compound & space group & case & functional & vacuum work function [eV] \\
\hline
GdCuAl3 & I4mm & (100) surface & ML-DFT (r2SCAN) & 4.14 \\
Ta$_4$N$_3$ & C2/m & (31$\bar{1}$) slab & ML-DFT (r2SCAN) & 3.23 \\
Ti$_6$ZnSn$_2$N$_6$ & R3 & (3$\bar{1}$$\bar{2}$1) slab & ML-r²SCAN+rVV10 & 3.67 \\
Ba$_2$Ac$_3$LaAu$_{17}$ & P$\bar{3}$m1 & (0001) slab & ML-DFT (r2SCAN) & 2.86 \\
Pt$_9$In & P4/m & (121) slab & ML-DFT (r2SCAN) & 5.43 \\
ZrAl$_2$Mn & P4/mmm & (111) slab & ML-DFT (r2SCAN) & 4.24 \\
Ti$_5$ZrC$_4$ & C2/m & (20$\bar{1}$) slab & ML-DFT (r2SCAN) & 3.68 \\
TiBe & Pm$\bar{3}$m & (310) slab & ML-DFT (r2SCAN) & 3.88 \\